Estimated by a model fitted to DFT

When Cu3TaTe4 (110) on a ZnSnAs2 (110) substrate is calculated with surrogate r2SCAN+rVV10, the ideal work of separation is 0.69 J/m^2.

When Nb3Sn (100) on a Zr5Te4 (100) substrate is calculated with surrogate r2SCAN+rVV10, the ideal work of separation is 2.1 J/m^2.

We ran surrogate r2SCAN+rVV10 on Fm-3m GdSb(100) on P63/mmc WS2(0001) (remark: this method failed a lab check: work of separation) and found that its ideal work of separation is 0.88 J/m^2.

When I-42d CaGeN2(100) on I-42d ZnGeP2(100) is calculated with surrogate r2SCAN+rVV10, the ideal work of separation is 1.95 J/m^2.

We ran surrogate r2SCAN+rVV10 on P63/mmc C(0001) on P63/mmc Zr(10-11) and found that its ideal work of separation is 1.79 J/m^2.

We ran surrogate r2SCAN+rVV10 on YRh2 (110) on a HfN (100) substrate and found that its ideal work of separation is 3.16 J/m^2.

We ran surrogate r2SCAN+rVV10 on AuSn (10-11) on a RbI (110) substrate (remark: this method failed a lab check: work of separation) and found that its ideal work of separation is 0.41 J/m^2.

When NaMgF3 (101) on a Sr2ZnN2 (001) substrate is calculated with surrogate r2SCAN+rVV10, the ideal work of separation is 1.78 J/m^2.

We ran surrogate r2SCAN+rVV10 on MnTiO3 (0001) on a NdN (100) substrate and found that its ideal work of separation is 1.75 J/m^2.

When Pbcn W2C(010) on P63mc ZnO(10-10) is calculated with surrogate r2SCAN+rVV10 (remark: this method failed a lab check: work of separation), the ideal work of separation is 2.65 J/m^2.

When VNi3 (101) on a Ta2Si (101) substrate is calculated with surrogate r2SCAN+rVV10, the ideal work of separation is 5.15 J/m^2.

We ran surrogate r2SCAN+rVV10 on Pm-3m SrMg(100) on Fm-3m LaH2(111) and found that its ideal work of separation is 1.05 J/m^2.

We ran surrogate r2SCAN+rVV10 on I4/mcm Hf2Si(211) on R-3m TlBiS2(0001) (remark: this method failed a lab check: work of separation) and found that its ideal work of separation is 0.72 J/m^2.

When Nb3Au (111) on a tetragonal ZrO2 (101) substrate is calculated with surrogate r2SCAN+rVV10 (remark: this method failed a lab check: work of separation), the ideal work of separation is 2.24 J/m^2.

We ran surrogate r2SCAN+rVV10 on NdCd (111) on a ThTe (110) substrate and found that its ideal work of separation is 1.64 J/m^2.

When P63/mmc V2GaC(0001) on I4/m Ba2CaWO6(110) is calculated with surrogate r2SCAN+rVV10 (remark: this method failed a lab check: work of separation), the ideal work of separation is 2.39 J/m^2.

We ran surrogate r2SCAN+rVV10 on Fdd2 Ag2O3(010) on Fm-3m CaO(100) and found that its ideal work of separation is 1.86 J/m^2.

We ran surrogate r2SCAN+rVV10 on Pm-3m CoAl(110) on I-43d Y2C3(100) and found that its ideal work of separation is 2.32 J/m^2.

When Li (100) on a Ca2Si (001) substrate is calculated with surrogate r2SCAN+rVV10 (remark: this method failed a lab check: work of separation), the ideal work of separation is 0.98 J/m^2.

We ran surrogate r2SCAN+rVV10 on P21/m NbSe3(10-1) on Pm-3m YAg(110) and found that its ideal work of separation is 2.15 J/m^2.

We ran surrogate r2SCAN+rVV10 on K (111) on a cubic ZrO2 (111) substrate (remark: this method failed a lab check: work of separation) and found that its ideal work of separation is 0.61 J/m^2.

When LaRh2 (110) on a PrMg (100) substrate is calculated with surrogate r2SCAN+rVV10, the ideal work of separation is 3.08 J/m^2.

When Ni2Si (001) on a Co2MnSn (110) substrate is calculated with surrogate r2SCAN+rVV10, the ideal work of separation is 3.54 J/m^2.

We ran surrogate r2SCAN+rVV10 on trigonal SiO2 (01-11) on an Ag2BaSnSe4 (001) substrate and found that its ideal work of separation is 0.61 J/m^2.

When NbRh3 (100) on a Fe3Si (100) substrate is calculated with surrogate r2SCAN+rVV10, the ideal work of separation is 5.72 J/m^2.

We ran surrogate r2SCAN+rVV10 on C2/m TaAs2(20-1) on P42/mnm ZnSb2O6(101) (remark: this method failed a lab check: work of separation) and found that its ideal work of separation is 1.07 J/m^2.

We ran surrogate r2SCAN+rVV10 on K(110) on MoSi2(001) (molybdenum disilicide structure) (remark: this method has passed no lab check, and failed one on pairs that react) and found that its ideal work of separation is 1.05 J/m^2.

When Cu (111) on a CaNb2O4 (011) substrate is calculated with surrogate r2SCAN+rVV10 (remark: this method failed a lab check: work of separation), the ideal work of separation is 1.72 J/m^2.

We ran surrogate r2SCAN+rVV10 on Ni3C (01-12) on a BeS (110) substrate (remark: this method failed a lab check: work of separation) and found that its ideal work of separation is 1.59 J/m^2.

We ran surrogate r2SCAN+rVV10 on PdSi (101) on a Pt2Ge3 (001) substrate and found that its ideal work of separation is 2.23 J/m^2.

When W2B (001) on a Gd3BiO3 (100) substrate is calculated with surrogate r2SCAN+rVV10 (remark: this method failed a lab check: work of separation), the ideal work of separation is 3.13 J/m^2.

We ran surrogate r2SCAN+rVV10 on NaI (110) on a TiNb3O6 (10-11) substrate and found that its ideal work of separation is 0.46 J/m^2.